Estimates, from a fitted model

Among its properties, MgGe3H8 has an ML-estimated elastic stiffness c_11 of 20 GPa.

Similarly, the ML-estimated lattice contribution to the thermal conductivity of CoAlS2 is 16.8 W/(m K).

As discussed, the ML-estimated second-order elastic constant C33 of F2 is 10.8 GPa.

A: EuYb2I9 has an ML-estimated heat of formation of -1.52 eV/atom.